Surrogate-model predictions

## wurtzite aluminum nitride [P6$_{3}$mc, #186], O–Si defect pair (ON–SiN)
ML-predicted HSE06 hybrid DFT results
remark: shallow levels aren't counted
(+/0) donor level above the valence band: 2.02 eV